Estimated by a model fitted to DFT

Compound	Symmetry	System	Functional	Remark	Result
α-quartz SiO2	-	F on the O site next to interstitial K	surrogate HSE06	-	binding energy associated with F_O(-1) + K_i(+1) → F_O–K_i(0) 1.78 eV
crystalline InGaZnO4, with Ga and Zn ordered in rows	-	As_Zn-Fe_i pair	surrogate HSE06	-	complex binding energy, As_Zn(+2) + Fe_i(+1) → As_Zn–Fe_i(+3) -0.37 eV
zinc-blende ZnTe	-	nearest-neighbor pair of a cobalt atom at an interstitial site and a Ti_Zn substitution	estimated HSE06	shallow levels aren't counted	location of ε(+1/0) above the valence band edge 1.81 eV
c-Si	-	first-neighbour pair formed by the Fe_i defect and P on the Si sublattice	ML-predicted HSE06	-	binding energy (positive if they attract) (Fermi level at the valence band's top) -0.47 eV
wurtzite AlN	-	nearest-neighbor pair of a Cl atom at an interstitial site and Ta in place of one Al atom	surrogate HSE06	-	binding energy (attraction positive) for Ta_Al(+1) + Cl_i(-1) → Ta_Al–Cl_i(0) 1.59 eV
3C-SiC	F-43m	complex of B replacing a Si atom and a Ni_i interstitial	ML-HSE06	-	binding energy for B_Si(0) + Ni_i(+1) → B_Si–Ni_i(+1) 1.89 eV
polar orthorhombic HfO2	No. 29	vanadium in an interstitial position paired with carbon at the oxygen position	ML-HSE	shallow levels aren't counted	(0/+1) CTL above the VBM 3.45 eV
θ-Al2O3	-	Zr_Al substitution next to a Cl_i interstitial	estimated HSE06	-	E_B (neutral) 2.8 eV
MgO	Fm-3m	Y_Mg bound to a nearest-neighbour Mg vacancy carrying total charge -1, rock-salt	ML-estimated r2SCAN	-	migration barrier 2.79 eV
zinc-blende GaAs	-	Ga monovacancy in the first coordination shell of a single Se atom replacing As	estimated HSE06	shallow levels aren't counted	E(-1/-2) − E_VBM 0.45 eV
β-Ga2O3	-	Sb_Ga substitutional defect with the S_O substitutional defect as its nearest neighbour	ML-predicted HSE06	-	binding energy for E_F pinned at the conduction band's bottom 0.2 eV
tetragonal SrTiO3	-	diffusing Al interstitials carrying total charge +3	ML-estimated r2SCAN	-	migration barrier 0.84 eV
CuAu-I ordered InGaAs2	P-4m2	Hf substituting for In next to a Cr_i interstitial, an ordered alloy	estimated HSE06	-	binding energy for E_F pinned at the valence band's top -0.3 eV
tetragonal ZrO2	-	mobile interstitial C carrying total charge +4	ML-HSE06	-	migration barrier 1.48 eV
NiSi2	Fm-3m	In substituting Si and migrating via a Si vacancy, fluorite-type	ML-estimated r2SCAN	-	migration barrier 1.96 eV
bixbyite In2O3	Ia-3	substitutional Li on the In site immediately neighbouring the Ta_In substitutional defect	estimated HSE06	-	binding energy associated with Li_In(-2) + Ta_In(+2) → Li_In–Ta_In(0) 1.85 eV